Properties predicted by machine learning for possibly hypothetical materials:

Calculations on orthorhombic barium thiosilicate (Ba₂SiS₄) (space group Pnma) (at 300 kelvin) with ML-r²SCAN+rVV10 yield a median heat-carrier lifetime of 2.35 ps.
With ML-r2SCAN, we obtain for orthorhombic SrPd₅Ge₂ (space group Immm) a CIELAB lightness L* of 79.6.
Calculations on Ag2InGaSe4 (space group Pmn21) with ML-r²SCAN+rVV10 yield a F_vib including zero-point energy at 50 K of 22.2 meV/atom.
Calculations on C10H18Cl2O3 (space group Pnnm) with ML-r2SCAN yield a r2SCAN band gap before spin-orbit correction of 5.03 eV.